Estimates, from a fitted model

Yes — the room-temperature ML-estimated elastic constant C12 of Ta0.45Fe0.55 is 140 GPa.